| Formula | Space group | Case | Theory | Surface energy [J/m2] |
|---|---|---|---|---|
| BaFeNbO6 | R3m | (11-20) surface | ML-r²SCAN | 0.76 |
| hexagonal Er1 Ga2 Ir3 | P6₃/mmc | (10-10) surface | ML-r²SCAN | 1.77 |
| (110)-oriented NaZnSnSb surface | P2<sub>1</sub>2<sub>1</sub>2<sub>1</sub> | - | ML-r²SCAN | 0.43 |
| (100)-oriented GdTa<sub>2</sub>WC<sub>4</sub> surface | P4/mmm | - | ML-r²SCAN | 1.53 |
| (010)-oriented ScAs<sub>2</sub> surface | Pnnm | - | ML-r²SCAN | 0.77 |
| Sr2C | P3 | (11-20) surface | ML-r²SCAN | 0.42 |
| (001)-oriented Mg<sub>8</sub>Zn<sub>7</sub>SnS<sub>16</sub> surface | P1 | - | ML-r²SCAN | 0.52 |
| (110)-oriented PdSbGe surface | P2<sub>1</sub>3 | - | ML-r²SCAN | 0.72 |